Neither calculated nor measured, every value below is a machine-learned model's estimate of what the named method would find. Some random noise has been added.

As for N substituting for Si at the boundary between Si(111) and a film of W (bcc) (remark: an idealized interface), the segregation energy (final minus initial energy as the dopant leaves the semiconductor interior for the best interface site) with surrogate r2SCAN comes out at -0.77 eV.
Q: What is the surrogate HSE06 binding energy for a single Cu atom replacing Si with the Sn_Ge substitutional defect as its nearest neighbour in SiGe (remark: all defects neutral)? A: 0.2 eV.
The surrogate r2SCAN+rVV10 prediction for the relaxed interfacial work of separation of Ir(111)/MoB2(01-12) (rhombohedral MoB2 structure) with 8.1e14 atoms/cm² of Cl between film and substrate (remark: this method has passed no lab check, and failed one on pairs that react) is 0.8 J/m2.
Evaluating the pairwise binding energy for the In_C substitutional defect as a nearest neighbour of a substitutional Ni atom in diamond (remark: all defects neutral) with surrogate HSE06 gives 2.4 eV.
We consider Ge (Fd-3m) containing the Ni interstitial attached to a dopant-vacancy complex of composition Si2V, for which the surrogate HSE06 neutral-interstitial binding energy is about 3.5 eV.
For the nearest-neighbour pair of interstitial Al and one Cu atom in place of a host Hf atom in hafnon, HfSiO4, surrogate HSE06 gives the pairing energy (isolated neutral defects minus neutral pair, positive if bound) as about 9.0 eV.
The pair binding energy (energy of the isolated neutral defects minus that of the neutral pair) obtained with surrogate HSE06 for the S_Si substitutional defect adjacent to a single Nb interstitial in SiGe, ordered as zinc blende (the real alloy is random) is 1.2 eV.
Next is the 1NN complex of one Ni atom in place of a host Si atom with one C atom in place of a host Si atom in SiGe, ordered as zinc blende (the real alloy is random), where surrogate HSE06 puts the neutral complex binding energy at 0.13 eV.
In the surrogate HSE06 description of an extra Sc atom between lattice sites and Zr substituting for Si on neighbouring sites in silicon, the pair stabilization energy (energy saved by combining two neutral defects into a neutral complex) is 1.19 eV.
According to surrogate HSE06, the pair binding energy for Te occupying one Si site as a nearest neighbour of the S-on-Si substitution in Si (Fd-3m) (remark: all defects neutral) equals 2.07 eV.
Method: surrogate HSE06; property: binding energy (energy released when two neutral defects form a neutral pair); structure: the Ni_Ga substitutional defect and one Mo atom in an interstitial position side by side in zinc-blende GaSb; value: 1.39 eV.
The surrogate HSE06 neutral complex binding energy for the Mo interstitial adjacent to the Pt_Al substitutional defect in AlN (P63mc) is about 4.3 eV.
Next is the In(101)/Al-ended AlB2(0001) (aluminium diboride structure) interface after the addition of N at a coverage of 0.43 ML (remark: not checked against measurements), where surrogate r2SCAN puts the relaxed separation work at 0.8 J/m².
Density functional theory with surrogate r2SCAN puts the best-site segregation energy (interface minus semiconductor interior) for the Ru_i defect at an interface site in the Ga (α-gallium)/Si(111) stack (remark: an idealized interface) at about -1.9 eV.
With surrogate HSE06, the binding energy (separated minus paired, all defects neutral) for CeO2 (Fm-3m) with Mn at a site normally held by Ce sitting right next to one Cl atom in place of a host O atom is 2.2 eV.
